# Estimates from a network trained on simulations for possibly hypothetical materials

ML-r2SCAN gives Ga6AgZr2 (C2/m, #12) an E of 142 GPa.
ML-r2SCAN predicts that Pt5Ca2Si4 (R-3m, #166) has a lowest plasmon excitation energy of 17.2 eV.